Machine-learning estimates, not calculations

Task: estimate the ML-predicted r2SCAN+rVV10 result for cubic ScSb(100) grown on cubic HoTe(100).
Answer: interface separation energy 1.39 J/m2